Surrogate-model predictions

ML-HSE gives a complex of substitutional C on the O site and substitutional Te on the O site in bixbyite scandium oxide a binding energy (positive if they attract) (Fermi level at mid-gap) of 1.91 eV.
ML-predicted HSE predicts that a complex of substitutional Al on the Ge site and substitutional Mg on the Ge site in alpha-quartz germanium dioxide (remark: shallow levels aren't counted) has a transition level below conduction band (+1/0) of 4.4 eV.
ML-estimated HSE predicts that B on Si's site next to Sr on C's site in 4H-SiC [P63mc] (remark: shallow levels aren't counted) has a transition level above valence band (+3/+1) of 0.67 eV.
ML-predicted HSE gives a complex of substitutional Re on the Zr site and substitutional Se on the O site in monoclinic zirconia [P2_1/c] a binding energy (positive if they attract) (Re_Zr(-2) + Se_O(-1) → Re_Zr–Se_O(-3)) of 0.94 eV.
ML-estimated r²SCAN predicts that Lu diffusing interstitially in monoclinic hafnium oxide (+1 charge state) has a migration barrier of 2.35 eV.
surrogate HSE predicts that Se on Si's site next to interstitial Na in diamond cubic Si [Fd-3m] has a binding energy (positive if they attract) (Se_Si(+1) + Na_i(+1) → Se_Si–Na_i(+2)) of -0.21 eV.
ML-HSE predicts that a complex of substitutional Ca on the Ga site and a Ga vacancy defect in beta-gallium oxide (remark: shallow levels aren't counted) has a transition level above valence band (-1/-2) of 2.1 eV.
ML-HSE gives a complex of substitutional Na on the Cu site and Fe at an interstitial site in cuprous oxide [Pn-3m] a binding energy (positive if they attract) (between neutral defects) of 0.09 eV.
ML-HSE predicts that a complex of substitutional C on the N site and substitutional Zn on the B site in h-boron nitride [P6_3/mmc] (remark: shallow levels aren't counted) has a transition level above valence band (-1/-2) of 3.95 eV.
ML-estimated HSE gives a complex of substitutional Hf on the Zn site and substitutional K on the Ga site in IGZO [P2/m] (long-range-ordered alloy) a binding energy (positive if they attract) (between neutral defects) of 5.03 eV.
estimated HSE gives Hf on Al's site next to interstitial Cr in wurtzite AlN [P63mc] (remark: shallow levels aren't counted) a transition level above valence band (0/-1) of 5.14 eV.
ML-predicted HSE predicts that Mg on Ga's site next to Te on N's site in wurtzite GaN [P63mc] has a binding energy (positive if they attract) (Mg_Ga(-1) + Te_N(+1) → Mg_Ga–Te_N(0)) of 0.76 eV.
ML-estimated HSE gives a complex of Co at an interstitial site and the O self-interstitial in hexagonal lanthanum oxide a binding energy (positive if they attract) (between neutral defects) of 2.98 eV.
surrogate HSE predicts that Re migration by the interstitial mechanism in Si3N4 [P63/m] (β-phase, charge +3) has a migration barrier of 1.2 eV.
ML-estimated HSE predicts that a complex of substitutional In on the Al site and Cu at an interstitial site in alpha-alumina [R-3c] (remark: shallow levels aren't counted) has a transition level above valence band (+2/+1) of 2.71 eV.
surrogate HSE gives a complex of a Te substitutional and C at an interstitial site in diamond-cubic germanium [Fd-3m] (remark: shallow levels aren't counted) a transition level above valence band (+2/+1) of 0.2 eV.
ML-estimated HSE gives a complex of substitutional As on the Te site and substitutional Zr on the Cd site in zincblende cadmium telluride a binding energy (positive if they attract) (As_Te(-1) + Zr_Cd(+2) → As_Te–Zr_Cd(+1)) of 0.89 eV.
estimated HSE predicts that a complex of Cu at an interstitial site and O at an interstitial site in 2H-tungsten diselenide has a binding energy (positive if they attract) (Cu_i(+1) + O_i(-2) → Cu_i–O_i(-1)) of 1.03 eV.
surrogate HSE predicts that a complex of substitutional O on the As site and substitutional Ta on the Ga site in ZB gallium arsenide (remark: shallow levels aren't counted) has a transition level above valence band (0/-1) of 1.14 eV.
ML-HSE gives a complex of substitutional Ga on the Sr site and an O vacancy defect in tetragonal strontium titanate a binding energy (positive if they attract) (Ga_Sr(-1) + v_O(+2) → Ga_Sr–v_O(+1)) of 0.32 eV.
surrogate HSE predicts that Ga diffusing interstitially in diamond-cubic carbon (neutral) has a migration barrier of 3.18 eV.
estimated HSE predicts that a complex of substitutional Al on the Ti site and substitutional B on the Ti site in anatase titanium dioxide [I4_1/amd] has a binding energy (positive if they attract) (Fermi level at the host's own trapped hole's level) of 0.91 eV.
surrogate HSE predicts that Be on W's site next to Hf on W's site in 2H-WS2 [P63/mmc] (remark: shallow levels aren't counted) has a transition level above valence band (0/-1) of 0.04 eV.
estimated HSE predicts that a complex of a Si vacancy defect and Fe at an interstitial site in alpha-quartz silica [P3_221] has a binding energy (positive if they attract) (Fermi level at the conduction band's bottom) of 1.92 eV.